Rough figures, taken from calculations and perturbed at random

## monoclinic HfO₂, defect pair of a fluorine dopant on an oxygen site and a barium dopant on a hafnium site
approximate HSE06 results
(−/3−) thermodynamic transition level below the conduction band edge: 0.16 eV

## cubic Sc2O3 (space group Ia-3), Zr on Sc's site next to a vacancy of O
approximate HSE06 results
(2+/+) thermodynamic transition level below the conduction band edge: 1.79 eV